# Neural-network predictions for materials that may not exist

formula; functional; electron barrier [eV]
film of Ti(0001) on Ca-terminated CaZrO₃(010) (orthorhombic perovskite type); ML-r²SCAN+rVV10 with HSE06 band edges; 0.79